# Values estimated by a neural network for known or invented materials

Compound, Space group, System, Theory, Remark, Result
two-layer Hf₅As₂Se₄, -, -, ML-r²SCAN+rVV10, this method failed a lab check, work of separation 0.390 J/m²
Ba₂LaNbO₆, "C2/m, No. 12", -, ML-r²SCAN, -, shear modulus 43.0 GPa
1:2 ordered perovskite Ba₃MgNb₂O₉(0001)/SiC(110) (F4̄3m), -, -, ML-r²SCAN+rVV10 with HSE06 band edges, -, valence offset (film less substrate) -1.68 eV
HfPt4Zn3, I4/mmm, (110) surface, ML-r²SCAN, -, surface energy 1.70 J/m²
SnS monolayer on a VSe₂ electrode, -, -, ML-r²SCAN+rVV10, -, unrelaxed work of separation 0.37 J/m²
La₃C₂, "R3̄m, No. 166", -, ML-r²SCAN, -, shear modulus 12.4 GPa
CaBe₇Te₈, "P3m1, No. 156", "Ca_Be–Be_Ca double antisite, charge: 0", ML-r²SCAN, -, energy to exchange two nearby atoms 1.25 eV
I4/mmm WSi2(110) on Pnma Sb2O5(100), -, -, ML-r²SCAN+rVV10 with HSE06 band edges, this method failed a lab check, electron barrier -0.47 eV
MoSe₂ monolayer on a PdBi₂ electrode, -, -, ML-r²SCAN+rVV10, -, unrelaxed work of separation 0.36 J/m²
YbIn₂Pt₅Au₈, "I23, No. 197", -, ML-r²SCAN, -, formation energy -0.34 eV per atom
Zn, "C2/m, No. 12", Ga at infinite dilution, ML-r²SCAN+rVV10, -, heat of solution from its element 0.21 eV
BiOI monolayer on a VSe₂ electrode, -, -, ML-r²SCAN+rVV10 with HSE06 band edges, this method failed a lab check, electron barrier 0.38 eV
a-Ge₂₁Sb₂₄Sn₁₃Te₄₂, -, -, ML-r²SCAN with HSE06's shift, a learned potential made the glass; this method failed a lab check, predicted Tauc gap 0.32 eV
PbHfO3/BiScO3 on SrTiO3(001), -, -, an ML model of a dielectric-dependent hybrid+SOC, this method failed a lab check, hole barrier from the first layer into the second -0.01 eV
L21 Co₂FeSi(110) contact on trigonal La₂O₃(0001), -, -, ML-r²SCAN+rVV10 with HSE06 band edges, this method failed a lab check, electron barrier 2.09 eV
Ba2PrGaSe5, Cmc21, (010) surface, "ML-BEEF-vdW, on RPBE's structures", -, adsorption energy of O by BEEF-vdW 0.86 eV